ML estimates for real and hypothetical materials.

With ML-DFT (r2SCAN), we obtain for Ti3GaN (space group P4/mbm) an interband contribution to ε2 at 5 eV of 9.

With ML-DFT (r2SCAN), we obtain for TaHfCa14 (space group P4/mmm, #123) a density of states at the Fermi level with spin-orbit coupling of 0.9 per eV per atom.

Calculations on the BaSe(100) (Fm-3m)/ZrO2(110) (P2_1/c) heterojunction with ML-r2SCAN+rVV10 with HSE06 band edges yield a conduction band lineup (BaSe measured from ZrO2) of -0.5 eV.

Calculations on Y3Mg3PdCu2 (space group P-62m) with ML-DFT (r2SCAN) yield a bulk/shear modulus ratio of 3.5.

Calculations on the Ge/GaAs0.75P0.125Sb0.125 heterojunction, strained to In0.8125Al0.1875As (001) with ML-HSE06 + SOC yield an estimated energy gap of Ge of 0.17 eV.

With ML-hybrid DFT (HSE06), we obtain for Gd3TaO4N2 (space group Cmc2_1, #36) a largest atomic magnetic moment of 7 Bohr magnetons.

With ML-r2SCAN+rVV10 and r2SCAN, we obtain for Si3BiP3Se15 (space group Cm) a maximum thickness-shear electromechanical coupling coefficient k² of 1 %.

With ML-DFT (r2SCAN), we obtain for Li2NbO2N (space group C2/c, #15) a Fröhlich electron-phonon coupling parameter for holes of 2.2.

With ML-r2SCAN+rVV10, we obtain for Ac8Bi3Te4Se (space group R-3m, #166) a cohesive energy including spin-orbit coupling of 4.6 eV per atom.

With ML-DFT (r2SCAN), we obtain for Cs4LiNp3O12 (space group Im-3m, #229) an energy offset ΔE to the next same-spin valence band of 0.17 eV.

With ML-DFT (r2SCAN), we obtain for Sr2ZrNb4O9 (space group P4/mmm) a spin-orbit-corrected formation energy per atom of -2.9 eV per atom.

Calculations on La2In3Te6Rh4 (space group I-42m, #121) with ML-DFT (r2SCAN) yield a reflectance at 450 nm of 44 %.

Calculations on AgNpH2Cl8 (space group P-1) with ML-r2SCAN+rVV10 yield a hole DOS mass mdh of 6 m₀.

With ML-r2SCAN+U, we obtain for K2V3Cl8 (space group C2/m, #12) (for T = 300 K) a percentage contribution of four-phonon processes to the scattering of heat-carrying phonons of 10.

Calculations on Ca3Pd4Ga2 (space group C2/m, #12) with ML-DFT (r2SCAN) yield a bulk modulus B of 67 GPa.

With ML-r2SCAN + SOC, we obtain for Cs2AgYF6 (space group Fm-3m, #225) a spin splitting of the valence band of 0.0 meV.